Machine-learning estimates for possibly hypothetical materials (not calculations).

orthorhombic La2NiIrZn4 (Amm2) by ML-DFT-r2SCAN -> D(E_F) with spin-orbit interaction 0.483 per eV per atom
SrTiPdAl5 (Imm2) by ML-DFT-r2SCAN -> interband contribution to ε_2 at 3 eV 14.9
monoclinic Nd15Al2P3Se10 (C2/m) by ML-r2SCAN+rVV10 -> worst-axis ρ_0λ 33.5 ×10⁻¹⁶ Ω m²
monoclinic Cs2SiOS2 (C2/m) by ML-r2SCAN+rVV10 -> energy offset of the second conduction band from the first 0.60 eV
tetragonal Pd6Si (P4/mmm) by ML-DFT-r2SCAN -> interband contribution to ε_2 at 5 eV 5.50
Ti(N3)2 (P21/m) by ML-DD-r2SCANH with spin-orbit coupling -> E_g^dir − E_g (DD-r2SCANH) 0.043 eV
triclinic C16H36N4NiO4P2S4 (P-1) by ML-r2SCAN+rVV10 -> estimated E_g^dir (with SOC) 1.91 eV
tetragonal Al5Cd2CoSi2As10 (P-4m2) by ML-r2SCAN+rVV10 and r2SCAN -> piezoelectric voltage constant g_33 maximized over crystal orientation 12 mV m/N
cubic ZrAuIn (F-43m), V_In, at the allowed chemical potentials that minimize its formation energy by ML-r2SCAN with HSE06 band edges (remark: further charges may be stable) -> formation energy E_f of the defect with charge -1 for a Fermi level at the top of the valence band 3.79 eV
monoclinic MgCa5Sb4 (C2/m) by ML-r2SCAN+rVV10 shifted to the HSE06 gap -> estimated onset–gap separation (E_onset − E_gap) 0.808 eV
monoclinic TiCo(BiO3)2 (C2) by ML-r2SCAN+U -> elastic stiffness C33 142 GPa
orthorhombic CaCu3O4 (Cmmm) by ML-r2SCAN+U -> theoretical density 5.08 g/cm^3
Si5Ni6Mo5Au8N8 (I-4m2) by ML-DFT-r2SCAN -> bulk modulus B 191 GPa
triclinic PdSIBr (P-1) by ML-r2SCAN+rVV10 shifted to the HSE06 gap -> direct optical absorption onset E_onset at 1 μm⁻¹ 1.76 eV
tetragonal Cu2ZnGeS4(001)/rhombohedral LaAlO3(01-12) heterostructure by ML-r2SCAN+rVV10 with HSE06 band edges -> conduction band offset (Cu2ZnGeS4 relative to LaAlO3) -2.01 eV
triclinic Y3ZrSc6Fe9Mo3 (P-1) by ML-r2SCAN+rVV10 -> magnitude of the spin polarization at the Fermi level 0.3 %